Formula & Symmetry & System & Functional & Result \\
\hline
BeCr$_{4}$Cs$_{2}$O$_{8}$ & Pnma & - & ML-r2SCAN meta-GGA & formation enthalpy -2.32 eV per atom \\
GaP2 & P21/c & at 300 K & ML-r2SCAN meta-GGA & isotopically pure lattice thermal conductivity 23.5 W/m-K \\